Surrogate-model predictions

| Crystal | Space group | System | Theory | Remark | Result |
|---|---|---|---|---|---|
| romarchite (tin monoxide) | - | germanium–potassium defect pair (Ge(Sn)–K(Sn)) | ML-estimated DFT-HSE06 | - | pair binding energy for Ge(Sn)× + K(Sn)′ → (Ge(Sn)–K(Sn))′ (> 0 is attractive) 0.15 eV |
| wurtzite GaN | P63mc | In on Ga's site next to Mo on Ga's site | estimated DFT-HSE06 | shallow levels aren't counted | (+/2+) defect level above the top of the valence band 1.54 eV |
| ordered Hf0.5Zr0.5O2 | Pc | beryllium–magnesium defect pair (Be(Zr)–Mg(Hf)), ordered mixed crystal | estimated DFT-HSE06 | - | pair binding energy for Be(Zr)× + Mg(Hf)′′ → (Be(Zr)–Mg(Hf))′′ (> 0 is attractive) 0.93 eV |
| zinc-blende gallium phosphide | F-43m | beryllium–vacancy defect pair (Be(Ga)–V(P)) | ML-predicted DFT-HSE06 | shallow levels aren't counted | (2-/-) defect level above the top of the valence band 1.73 eV |
| monoclinic zirconium dioxide | P2_1/c | carbon–titanium defect pair (C(Zr)–Ti(Zr)) | estimated DFT-HSE06 | - | pair binding energy for neutral defects (> 0 is attractive) 0.51 eV |
| diamond (carbon) | - | interstitial cobalt complexed with interstitial vanadium | estimated DFT-HSE06 | - | pair binding energy for Co(i)• + vanadium(i)× → (Co(i)–vanadium(i))• (> 0 is attractive) 1.81 eV |
| anatase (titanium dioxide) | - | aluminum–tantalum defect pair (Al(Ti)–Ta(Ti)) | ML-estimated DFT-HSE06 | - | pair binding energy for n-type limit, E_F = E_c (> 0 is attractive) 0.11 eV |
| bixbyite indium(III) oxide | - | aluminum–boron defect pair (Al(In)–B(In)) | ML-estimated DFT-HSE06 | shallow levels aren't counted | (+/2+) defect level above the top of the valence band 0.39 eV |